# ML estimates for real and hypothetical materials (not simulated directly)

| Formula | Space group | System | Theory | Remark | Result |
|---|---|---|---|---|---|
| Be4 Er3 Lu1 P3 Si1 | P-6m2, #187 | - | ML-r²SCAN | - | resistivity ρ at 300 K 20 uOhm cm |
| calcium bismuth oxide (Ca5Bi2O2) | Ima2, #46 | - | ML-DD-RSH-CAM with spin-orbit coupling | - | predicted Eg 1.5 eV |
| Fm-3m NiSi2(110) grown on Fm-3m TaN(100) | - | - | ML-r2SCAN+rVV10 | this method failed a lab check | work of separation (WoS) 2.2 J m-2 |
| ScRhAgIn | F-43m | neutral Sc vacancy, Sc-rich | ML-r²SCAN | - | energy of formation 2.2 eV |
| Ag3 Au1 S1 Se1 | I2_13, #199 | barium dopant on a silver site (Ba_{Ag}) | ML-r2SCAN with HSE06 band edges | further charges may be stable | (+/0) thermodynamic transition level above the valence band edge 1.0 eV |
| aluminum bismuth phosphide (Al2BiP) | I-42d, #122 | - | ML-HSE | - | high-frequency dielectric constant 10 |
| Rh3Al/a-HfO2 interface, with 4.5 O/nm² at the interface | - | - | ML-r²SCAN | a learned potential made the glass; this method failed a lab check | effective workfunction Φ_eff 5.0 eV |
| ordered Ba2.25Sr0.75SiO5 | R3m, #160 | (10-17) slab, from the bulk band edges | ML-HSE | - | ionization potential 4.2 eV |
| Pmc21 InGaN2(100) [wurtzite (11-20)] on Cmce Ba5Sb4(100) | - | - | ML-r2SCAN+rVV10 | this method failed a lab check | work of separation (WoS) 1.3 J m-2 |
| Ac1 C1 Ca3 F19 N2 Sn3 | Cmcm, #63 | - | ML-DD-r2SCANH with spin-orbit coupling | - | predicted Eg 8.4 eV |
| Pd-Cu-Au compound Pd3CuAu | P-1, #2 | - | ML-r²SCAN | - | formation enthalpy -0.1 eV per atom |
| lithium bismuth oxide (Li3BiO4) | P4_2/mnm, #136 | (221) slab | ML-r²SCAN | - | ionization potential 6.1 eV |